At the ML-r2SCAN level, tetragonal Cu$_{2}$MgTiTe$_{4}$ [I$\bar{4}$] shows an E$_{form}$ of -0.5 eV/atom. At the ML-r2SCAN level, the (31$\bar{2}$) facet of monoclinic CsPd$_{2}$Sc$_{2}$O$_{8}$ [C2/m] shows a specific surface energy of 0.6 J/m^2. At the ML-r²SCAN+rVV10 level, Na(110) on LiTaO3(11−20) (lithium niobate structure) (remark: this method failed a lab check) shows an ideal work of separation (W$_{sep}$) of 0.8 J/m^2. According to ML-r2SCAN, Ge and Th on each other's sites in ThGe3 [Pm-3m] (charge: 0) has a formation energy of a close antisite pair of 2.9 eV.